Rough figures, taken from calculations and perturbed at random

At the approximate HSE06 level, a Zr atom occupying a Hf site paired with a Cu atom at an interstitial site in monoclinic HfO2 (P21/c) shows a binding energy, neutral complex from neutral partners of -0.1 eV.